| Compound | Space group | Functional | Result |
|---|---|---|---|
| La3Ag4In7 | C2/m | ML-r2SCAN | plasma energy 3.08 eV |
| Ba2Ge3B2S3O8 | P1 | ML-HSE06 | ion-clamped dielectric constant 3.41 |